# A fitted model's guesses for materials that may not exist (not calculations)

When P42/mnm TaO2(110) on I41/amd HfSiO4(100) is calculated with ML-r2SCAN+rVV10 with HSE06 band edges (remark: this method failed a lab check), the n-type barrier height is 2.19 eV.
We ran ML-r2SCAN+rVV10 with HSE06 band edges on Pnma Ir3Si4(100) on P-3m1 SrMg2Bi2(10-11) (remark: this method failed a lab check) and found that its n-type barrier height is 0.61 eV.
When Cmcm Pd3Te2(010) on F-43m ZnS(110) is calculated with ML-r2SCAN+rVV10 with HSE06 band edges (remark: this method failed a lab check), the n-type barrier height is 1.74 eV.
When cubic germanium(100) contacted by orthorhombic CaTi2O4(001), lattice match 2 is calculated with ML-r2SCAN+rVV10 with HSE06 band edges (remark: this method failed a lab check), the n-type barrier height is 0.80 eV.